Ir4PtIn5 (space group P4/mmm) / ML-DFT-r2SCAN / bulk elastic modulus: 191 GPa
RuGa on Ga2AsSb(110) / ML-DFT-r2SCAN / interface energy: 0.67 J m⁻²
BaPd2Si2 (space group I4/mmm) / ML-DFT-r2SCAN / ΔE_f: -0.66 eV/atom
Al0.8125Ga0.1875Sb/GaN interface grown on GaP(0001) / ML-HSE06 + SOC (remark: this method failed a lab check) / band offset VBM(Ga0.1875Al0.8125Sb) − VBM(GaN): 1.80 eV
CsRb3NaScPb2 (space group Pm) / ML-DFT-r2SCAN / average electron effective mass: 0.36 m_e
YZrO2N (space group C2/m) / ML-DFT-r2SCAN / modulus of rigidity: 73 GPa
M'-dysprosium tantalate, Ru dopant on a Ta site / ML-DFT-HSE06 (remark: further charges may be stable; 4f levels left out) / acceptor ionization energy (0/−1): 2.54 eV
LiOsCl6 (space group C2/m) / ML-r²SCAN+rVV10 / average electron effective mass: 4.6 m_e
Y4Mg3Cu2 (space group C2/m) / ML-DFT-r2SCAN / electrical resistivity at 300 K: 79 μΩ-cm
HgBeSe2 (space group I-42d) / ML-DFT-r2SCAN / static ε_r: 14.8
Be4TeO7 (space group Pmmn) / ML-DFT-r2SCAN / hole eff. mass: 2.09 m_e
Li8SnGe3O12 (space group Immm) / ML-DFT-r2SCAN / high-frequency relative permittivity: 3.28
Cr(110) contact to ML PdSe2 / ML-r²SCAN+rVV10 / unrelaxed W_sep: 4.90 J m⁻²
β-AlGaO3/β-Ga2O3 interface grown on β-Y2O3(010) / an ML model of a dielectric-dependent hybrid + SOC (remark: this method failed a lab check) / band offset CBM(β-Ga2O3) − CBM(β-AlGaO3): -1.01 eV
CuNiBiS3 (space group P2_12_12_1) / ML-DFT-r2SCAN / average electron effective mass: 0.83 m_e
CoPdGe (space group P4/nmm), (102) surface / ML-DFT-r2SCAN / H adsorption energy (r2SCAN): -0.55 eV
YbBi2 (space group Cmcm) / ML-r²SCAN+rVV10 / bulk elastic modulus: 49.5 GPa
CuZnGaSeS2 (space group Cc) / ML-DFT-r2SCAN / r2SCAN high-frequency relative permittivity: 7.29
La14YSn (space group P4/mmm) / ML-DFT-r2SCAN / estimated electronic band gap: 0.00 eV
Mn2Sc2S5 (space group R3m), carriers: holes / ML-HSE06 with spin-orbit coupling where it matters, averaged at 300 K, over all directions / HSE06 mean hole effective mass m_h*: 1.12 m_e
Cu3VTeS3 (space group R3m) / ML-DFT-HSE06 / high-frequency relative permittivity: 6.81
BaZnO2 (space group Pnma), (001) surface / ML-r²SCAN+rVV10 / VBM depth below vacuum: 4.85 eV
BaCuO2 (space group Cmmm) / ML-r²SCAN+U+rVV10 / ΔE_f: -1.89 eV/atom
Al0.5625In0.4375As/CdSe0.875S0.125 interface grown on GaAs(001) / ML-HSE06 + SOC (remark: this method failed a lab check) / band offset CBM(CdS0.125Se0.875) − CBM(In0.4375Al0.5625As): -0.88 eV
Fe5Co (space group C2/m), (1 1 1) slab / an ML model of the study of adsorption in HSE06 (starting from r²SCAN's structures) / S adsorption energy (HSE06): -2.47 eV
Cs3GaSe3 (space group R-3c) / ML-DFT-r2SCAN / bulk elastic modulus: 13.4 GPa
a-Ga–Ge–Sb (53 at.% Ga, 30 at.% Ge and 17 at.% Sb) / ML-r²SCAN+D3 (remark: a learned potential made the glass) / form. energy: -0.23 eV/atom
PtBiTe (space group P213) / ML-r²SCAN+rVV10 / estimated electronic band gap: 0.00 eV
ordered Hf0.5Ti0.5Mo2 (space group F-43m), (1 1 1) slab / ML-DFT-PBEsol / surface energy per unit area: 3.13 J m⁻²
a-SiBaOx (Si:Ba = 76:24) / ML-r²SCAN+rVV10 (remark: a learned potential made the glass) / energy of formation from the elements: -3.08 eV/atom
Cd5Se3Cl4 (space group C2/m) / ML-G0W0 with spin-orbit coupling / estimated electronic band gap: 2.83 eV
a-B-Si-Al-O-N (cation ratio B:Si:Al = 64:21:15, N/(N+O) = 0.5) / ML-r²SCAN with HSE06's shift (remark: a learned potential made the glass; this method failed a lab check) / estimated optical band gap E_g from the Tauc plot: 4.90 eV